Estimated by a model fitted to DFT

formula	method	remark	work of separation per unit area [J/m2]
CoSn(0001)/BaMg₂As₂(0001) stack	estimated r²SCAN+rVV10	this method failed a lab check: work of separation	1.5
CuInSe₂(101)/BaSnO₃(110) stack	estimated r²SCAN+rVV10	-	0.9
Fddd TiSi2(010) on P63/mmc Os(0001)	estimated r²SCAN+rVV10	-	4.7
Pm-3m YAg(111) on Fm-3m HfB12(111)	estimated r²SCAN+rVV10	-	3.9